Surrogate-model predictions

formula; space group; case; functional; result
4H-SiC; -; Bi on C's site next to interstitial O; ML-predicted HSE06; pair binding energy at total charge +2 0.22 eV
monoclinic ZrO2; P21/c; one In atom in place of a host Zr atom in the first coordination shell of Nb substituting for Zr; ML-predicted HSE06; binding energy of the neutral pair 3.5 eV